Machine-learning estimates, not calculations

- film of Sc3InN(110) on GdScO3(100): ML-estimated r2SCAN+rVV10 (remark: this method failed a lab check: work of separation) work of separation (WoS) 1.89 J m-2
- film of Zr(10-10) on TiSi2(001) [Fddd]: ML-estimated r2SCAN+rVV10 work of separation (WoS) 3.77 J m-2
- film of MgB2(10-10) on NaInSe2(11-20): ML-estimated r2SCAN+rVV10 (remark: this method failed a lab check: work of separation) work of separation (WoS) 1.31 J m-2
- film of bcc W(110) on YGe3(001): ML-estimated r2SCAN+rVV10 work of separation (WoS) 3.46 J m-2
- film of LuPd(110) on LaScO3(001): ML-estimated r2SCAN+rVV10 (remark: this method failed a lab check: work of separation) work of separation (WoS) 2.32 J m-2
- film of NiSi2(110) on AuSn(0001): ML-estimated r2SCAN+rVV10 work of separation (WoS) 1.93 J m-2
- film of HfTe5(010) on Ac(111): ML-estimated r2SCAN+rVV10 work of separation (WoS) 1.73 J m-2
- film of PdGe(111) on NbP(001): ML-estimated r2SCAN+rVV10 work of separation (WoS) 3.5 J m-2
- P63/mcm Sc5Si3(0001) on Pnma YCuS2(001): ML-estimated r2SCAN+rVV10 (remark: this method failed a lab check: work of separation) work of separation (WoS) 1.6 J m-2
- film of AlAs(111)B on MgAl2Se4(0001): ML-estimated r2SCAN+rVV10 work of separation (WoS) 0.4 J m-2
- film of TaB2(10-12) on KLaO2(0001): ML-estimated r2SCAN+rVV10 (remark: this method failed a lab check: work of separation) work of separation (WoS) 0.55 J m-2
- film of MgPd(111) on CoF2(100): ML-estimated r2SCAN+rVV10 (remark: this method failed a lab check: work of separation) work of separation (WoS) 1.41 J m-2
- film of NbP(001) on Na4OI2(001): ML-estimated r2SCAN+rVV10 (remark: this method failed a lab check: work of separation) work of separation (WoS) 0.77 J m-2
- Pnnm CaBr2(010) on Cmce Ba2PdF6(100): ML-estimated r2SCAN+rVV10 work of separation (WoS) 0.82 J m-2
- film of Cr5B3(001) on Cu2ZnSnS4(001): ML-estimated r2SCAN+rVV10 (remark: this method failed a lab check: work of separation) work of separation (WoS) 3.76 J m-2
- film of Fe3Al(100) on LaMg(100): ML-estimated r2SCAN+rVV10 work of separation (WoS) 2.5 J m-2
- P63/mmc Zn(0001) on Fm-3m TiC(100): ML-estimated r2SCAN+rVV10 work of separation (WoS) 1.87 J m-2
- film of Ta5Si3(101) on IrF3(01-12): ML-estimated r2SCAN+rVV10 (remark: this method failed a lab check: work of separation) work of separation (WoS) 3.32 J m-2
- P-62m TaN(10-10) on Pm-3m NdB6(111): ML-estimated r2SCAN+rVV10 work of separation (WoS) 3.34 J m-2
- film of TiSe(10-10) on tetragonal YSi2(103): ML-estimated r2SCAN+rVV10 work of separation (WoS) 1.15 J m-2
- film of c-BN(100) on Ba3TiS5(001): ML-estimated r2SCAN+rVV10 work of separation (WoS) 1.53 J m-2
- film of HoNiSb(110) on InN(11-20): ML-estimated r2SCAN+rVV10 work of separation (WoS) 1.87 J m-2
- film of TiRu(111) on HoMg(100): ML-estimated r2SCAN+rVV10 work of separation (WoS) 3.75 J m-2
- Fd-3m Mg2GeO4(110) on P-4m2 InGaP2(100) [zincblende (110)]: ML-estimated r2SCAN+rVV10 work of separation (WoS) 1.8 J m-2